This document contains no calculations or measurements, only machine-learned estimates of what each named method would give. Some random noise has been added.

In the ML-predicted HSE06 description of a single In atom replacing Sc immediately neighbouring substitutional Ge on the Sc site in Sc2O3 (remark: all defects neutral), the pairwise binding energy is 0.9 eV.
With the ML-predicted r2SCAN functional, the minimum segregation energy (interface minus semiconductor interior, at the most favourable site) for Mg occupying one Ge site at the plane of contact between IrSn and Ge(001) (remark: an idealized interface) works out to -1.9 eV.
Here the work of separation (relaxed separated slabs minus the joined interface, per unit area, with the impurity on its preferred side) for Al(111) deposited over 9.5e14 atoms/cm² of F on Li2O(111) (antifluorite structure) (remark: this method failed a lab check: a work of adhesion's change between two substrates) is given by ML-predicted r2SCAN+rVV10 as about 0.5 J/m2.
Using ML-predicted HSE06, we find that the binding energy (cost of moving the two defects far apart, all species neutral) for a substitutional Hf atom paired with Pd substituting for Ge at nearest-neighbour distance in germanium is 1.3 eV.
For AgMg(110)/Si-ended Ti3SiC2(0001) (312 MAX structure) with 10.1 O atoms per square nanometre between film and substrate (remark: not checked against measurements), the relaxed separation work expected from ML-predicted r2SCAN is about 2.0 J/m2.
Using ML-predicted HSE06, we find that the binding energy (neutral pair relative to its separate neutral parts, positive if bound) for the nearest-neighbour pair of Sc at a site normally held by Si and the Pd interstitial in 3C-SiC is about 2.5 eV.
